| Formula | Space group | Method | Remark | Result |
|---|---|---|---|---|
| Mn<sub>3</sub>Co–Al<sub>2</sub>O<sub>3</sub> interface | - | ML-DFT (r2SCAN) | a learned potential made the glass; this method failed a lab check | metal gate effective work function 4.3 eV |
| Li<sub>6</sub>MnSe<sub>4</sub> | P6<sub>3</sub>mc | ML-hybrid DFT (HSE06) | - | ion-clamped dielectric constant 4.3 |